Machine-learning estimates, not calculations

{"compound": "Mo (100)/LaCu2 (10-10)", "method": "estimated r2SCAN+rVV10", "W_sep [J/m^2]": 3.77}
{"compound": "Pnma Ca3SiO(001) on Pnma CaTiO3(001)", "method": "estimated r2SCAN+rVV10", "W_sep [J/m^2]": 1}
{"compound": "MgB2 (10-10)/CoB (001)", "method": "estimated r2SCAN+rVV10", "W_sep [J/m^2]": 4.91}
{"compound": "Fm-3m Cu(110) on P4/nmm BaHI(001)", "method": "estimated r2SCAN+rVV10", "remark": "this method failed a lab check: work of separation", "W_sep [J/m^2]": 0.5}